A machine-learned model estimated all of the following values to approximate the stated functional; they are not calculations or measurements. Some random noise has been added.

The ML-estimated HSE06 pair binding energy (neutral charge states, negative if unbound) for the Al_Y substitutional defect directly beside the Ag_i defect in Y2O3 (Ia-3) is 2.08 eV.
The predicted association energy (energy released on pairing, with all species neutral) for O at a site normally held by Se adjacent to an added N atom on top of the layer in monolayer MoSe2, using ML-estimated HSE06, is -0.22 eV.
For a system consisting of a single Pt atom replacing Zr and the Zr monovacancy on neighbouring sites in ZrO2 (P21/c), the ML-estimated HSE06 binding energy (drop in energy from two distant neutral defects to one neutral pair) is 0.4 eV.
With ML-estimated HSE06, the pair binding energy (energy of the isolated neutral defects minus that of the neutral pair) for Re on the B sublattice as a nearest neighbour of the O interstitial in zinc-blende BAs is 0.4 eV.
Question: For Se substituting for O and the vanadium-on-Ce substitution on neighbouring sites in CeO2, what is the association energy (energy released on pairing, with all species neutral) in ML-estimated HSE06? Answer: 1.8 eV.
For the complex binding energy (sum of the two neutral formation energies minus that of the neutral pair) of the Sr_W substitutional defect immediately neighbouring an interstitial Co atom in bulk 2H-WS2, ML-estimated HSE06 yields 1.02 eV.
With exchange and correlation described by ML-estimated HSE06, the binding energy (cost of moving the two defects far apart, all species neutral) for the first-neighbour pair formed by the Mg-on-Ga substitution and an extra Pd atom between lattice sites in GaSb is 1.1 eV.
We report the ML-estimated HSE06 defect-defect binding energy for a single S atom replacing O as a nearest neighbour of one C atom in an interstitial position in quartz-type GeO2 (remark: all defects neutral) as -0.3 eV.
We report the ML-estimated HSE06 association energy (energy released on pairing, with all species neutral) for a complex of one Pd atom in an interstitial position and Pd at a site normally held by Al at nearest-neighbour separation in Al2O3 (C2/m) as 1.7 eV.
Based on ML-estimated HSE06, the pair binding energy (energy of the isolated neutral defects minus that of the neutral pair) for rutile GeO2 with an interstitial W atom sitting right next to the Na_Ge substitutional defect is estimated at about 9.62 eV.
For Ga2O3 containing substitutional Zn on the Ga site and one Cu atom in an interstitial position as nearest neighbours (remark: all defects neutral), the pair binding energy at the ML-estimated HSE06 level of theory is about 3.9 eV.
This section concerns a single Mo interstitial next to the Fe interstitial in bixbyite Y2O3, whose neutral-pair binding energy (positive when the pair is more stable than its separate neutral parts) in ML-estimated HSE06 is 0.4 eV.
In ML-estimated HSE06, the pair binding energy (energy of the isolated neutral defects minus that of the neutral pair) associated with a defect pair in bulk 2H-WS2 with the V_W defect next to a single Zr atom replacing W is 0.0 eV.
Within ML-estimated HSE06, the binding energy (cost of moving the two defects far apart, all species neutral) for zinc-blende ZnSe with a single Co atom replacing Zn sitting right next to a vacant Zn site comes to 2.11 eV.
